Output of a DFT surrogate

When the (101) surface of YSi2N3 [Ima2] (from the bulk band edges) is calculated with ML-r²SCAN, the conduction band minimum below the vacuum level is 2.08 eV.
When the (1 0 0) surface plane of Zn$_{4}$Ti$_{3}$Mg$_{2}$Ge$_{6}$O$_{24}$ [C2] (from the bulk band edges) is calculated with ML-HSE, the conduction band minimum below the vacuum level is 3.63 eV.
We ran ML-HSE on the (1 0 1) surface plane of ordered Sn$_{0.25}$Ge$_{0.5}$Si$_{0.25}$ [I-42d] (from the bulk band edges) and found that its conduction band minimum below the vacuum level is 3.53 eV.
We ran ML-r²SCAN on the (1 0 0) surface plane of Ti$_{6}$BaS$_{13}$ [P-1] (from the bulk band edges) and found that its conduction band minimum below the vacuum level is 5.41 eV.
We ran ML-r²SCAN on the (107) surface of Ba3Ge2O7 [I4/mmm] (from the bulk band edges) and found that its conduction band minimum below the vacuum level is 3.02 eV.
We ran ML-HSE on the (001) surface of SmP3O9 [C222_1, orthorhombic] (from the bulk band edges) (remark: 4f levels left out) and found that its conduction band minimum below the vacuum level is 0.95 eV.
We ran ML-r²SCAN+rVV10 on the (110) surface of Cs3BP2 [C2/c] (from the bulk band edges) and found that its conduction band minimum below the vacuum level is 0.77 eV.
When the (1 0 1) surface plane of Ti$_{2}$O$_{3}$F [Pnnm] (from the bulk band edges) is calculated with ML-HSE, the conduction band minimum below the vacuum level is 3.92 eV.
When the (0 2 3) surface plane of In$_{6}$Ti$_{2}$La$_{2}$Ba$_{3}$S$_{18}$ [Cccm] (from the bulk band edges) is calculated with ML-r²SCAN, the conduction band minimum below the vacuum level is 3.74 eV.
We ran ML-HSE on the (0 1 1) surface plane of HgRb$_{2}$I$_{4}$ [P2$_{1}$/m] (from the bulk band edges) and found that its conduction band minimum below the vacuum level is 3.31 eV.
When the (001) surface of HfTaMnMoO8 [Pma2] (from the bulk band edges) is calculated with ML-HSE, the conduction band minimum below the vacuum level is 4.88 eV.
We ran ML-r²SCAN on the (1 0 0) surface plane of HgLi$_{2}$SiTeSe$_{3}$ [Cm] (from the bulk band edges) and found that its conduction band minimum below the vacuum level is 4.25 eV.
When the (0001) surface of Cs2KCrF6 [R-3m] (from the bulk band edges) is calculated with ML-r²SCAN+U, the conduction band minimum below the vacuum level is -0.11 eV.
We ran ML-HSE on the (0 0 1) surface plane of SnSrF$_{4}$ [P4/nmm] (from the bulk band edges) and found that its conduction band minimum below the vacuum level is 1.96 eV.
We ran ML-r²SCAN on the (10-10) surface plane of VNbSrO$_{6}$ [P3] (from the bulk band edges) and found that its conduction band minimum below the vacuum level is 4.16 eV.
When the (010) surface of LaSc3N4 [P2/c] (from the bulk band edges) is calculated with ML-r²SCAN, the conduction band minimum below the vacuum level is 2.46 eV.
We ran ML-HSE on the (1 0 0) surface plane of Ag$_{2}$ZrSb$_{4}$As$_{2}$O$_{14}$ [C2/c] (from the bulk band edges) and found that its conduction band minimum below the vacuum level is 2.53 eV.
We ran ML-HSE on the (1 0 0) surface plane of ZnAlRb$_{3}$Ge$_{2}$O$_{8}$ [Pm] (from the bulk band edges) and found that its conduction band minimum below the vacuum level is 0.79 eV.
We ran ML-HSE on the (0 0 1) surface plane of Co$_{2}$BaSbAsO$_{8}$ [I4$_{1}$/acd] (from the bulk band edges) and found that its conduction band minimum below the vacuum level is 1.67 eV.
We ran ML-r²SCAN+U on the (0 0 1) surface plane of MnNiO$_{3}$ [Pnna] (from the bulk band edges) and found that its conduction band minimum below the vacuum level is 4.21 eV.
We ran ML-HSE on the (2 1 0) surface plane of strontium sulfide (SrS) [Pnma] (from the bulk band edges) and found that its conduction band minimum below the vacuum level is 1.71 eV.
When the (1 0 0) surface plane of wurtzite-derived Mg$_{2}$PN$_{3}$ (from the bulk band edges) is calculated with ML-r²SCAN, the conduction band minimum below the vacuum level is -0.48 eV.
We ran ML-r²SCAN+U on the (131) surface of Sr5CoO6 [C2/m] (from the bulk band edges) and found that its conduction band minimum below the vacuum level is 0.69 eV.
We ran ML-r²SCAN on the (1 1 0) surface plane of YPb$_{2}$SbO$_{6}$ [Fm-3m] (from the bulk band edges) and found that its conduction band minimum below the vacuum level is 2.87 eV.